Neither calculated nor measured, every value below is a machine-learned model's estimate of what the named method would find. Some random noise has been added.

ML-r2SCAN+rVV10 predicts the relaxed separation work for the interface between Mo(110) and ζ-Fe2N-type Mo2C(101) containing 1.3e15 Cr atoms per square centimetre (remark: this method has passed no lab check, and failed one on pairs that react) to be 5.7 J/m².
The ML-r2SCAN+rVV10 number for the relaxed separation energy per unit area of Bi(0001) deposited over 8.1 atoms of B per square nanometre on MoSi2(110) (molybdenum disilicide structure) (remark: this method has passed no lab check, and failed one on pairs that react) is 0.7 J/m2.
Within ML-r2SCAN+rVV10, the relaxed work of separation (impurity left on the energetically preferred surface) for Bi(0001)/corundum-type Al2O3(0001) with B at a coverage of 2.43 ML between film and substrate (remark: this method failed a lab check: a work of adhesion's change between two substrates) comes to 0.7 J/m2.
In the case of Rh(111) deposited over N at a coverage of 1/2 ML on rock salt-type LiF(001) (remark: this method failed a lab check: a work of adhesion's change between two substrates), the relaxed film-substrate work of separation from ML-r2SCAN+rVV10 is about 0.55 J/m2.
In the case of B-ended HfB2(0001) (aluminium diboride structure) covered first with 5.4 atoms of Cr per square nanometre and then with Al3Sc(111) (remark: this method has passed no lab check, and failed one on pairs that react), the relaxed adhesion energy (work per area to split the interface, minimized over which surface keeps the impurity) from ML-r2SCAN+rVV10 is 4.19 J/m2.
As for the Na(110)/TaN(001) (rock salt structure) boundary decorated with 1.7e14 Cl atoms per square centimetre (remark: not checked against measurements), the relaxed separation work with ML-r2SCAN comes out at 0.4 J/m².
The predicted relaxed work of separation for W(110) on Ti-ended Mn5Si3-type Ti5Si3(0001) with 2.1 Zr atoms per square nanometre between them (remark: this method has passed no lab check, and failed one on pairs that react), using ML-r2SCAN+rVV10, is 3.6 J/m².
The ML-r2SCAN data give the film-substrate work of separation (including relaxation, with the impurity remaining on the surface where it is more stable) for the Tl(0001)/delafossite-type PtCoO2(11-20) stack with Mn at a dose of 6.9e14 cm^-2 between the layers (remark: not checked against measurements) as 1.7 J/m2.
The relaxed film-substrate work of separation that ML-r2SCAN+rVV10 assigns to an interface holding an amount of N equivalent to 2/3 ML between Ag(001) and Ti-ended Mn5Si3-type Ti5Si3(0001) (remark: this method has passed no lab check, and failed one on pairs that react) is about 1.0 J/m².
The ML-r2SCAN+rVV10 functional places the relaxed separation work for Pt(001) deposited over 3.2 atoms of C per square nanometre on zircon-type ZrSiO4(100) (remark: this method failed a lab check: a work of adhesion's change between two substrates) at about 1.2 J/m².
If you need the film-substrate work of separation (including relaxation, with the impurity remaining on the surface where it is more stable) for a layer of Cu(111) on a substrate of rhombohedral MoB2-type MoB2(10-14) with 4.3e14 Mg atoms per square centimetre sandwiched between them (remark: not checked against measurements), ML-r2SCAN gives 1.64 J/m2.
